Estimated by a model fitted to DFT

| Crystal | Functional | Remark | Work of separation W_sep [J/m^2] |
|---|---|---|---|
| P4/nmm NdOBr(001) on Fm-3m LiBr(100) | estimated r2SCAN+rVV10 | - | 0.35 |
| Fm3̄m Co(110) on a P3̄1c Ti₃O(0001) substrate | estimated r2SCAN+rVV10 | - | 5.56 |
| P6/mmm ScB2(10-11) on Pnma PbCl2(001) | estimated r2SCAN+rVV10 | this method failed a lab check: work of separation | 1.14 |
| P4/nmm LaSF(001) on a F4̄3m BeTe(110) substrate | estimated r2SCAN+rVV10 | - | 0.36 |
| F4̄3m ZnS(111)B on a R3̄ CrBr₃(0001) substrate | estimated r2SCAN+rVV10 | - | 0.36 |
| Mo-terminated SrMoO₃(001)–Zn(0001) interface | estimated r2SCAN+rVV10 | this method has passed no lab check, and failed one on pairs that react | 1.25 |
| P6̄m2 MoC(101̄0) on a F4̄3m ThNiSn(110) substrate | estimated r2SCAN+rVV10 | this method failed a lab check: work of separation | 3.33 |
| P4₁2₁2 TeO₂(101) on a Pnma Rb₂ZnCl₄(001) substrate | estimated r2SCAN+rVV10 | - | 0.3 |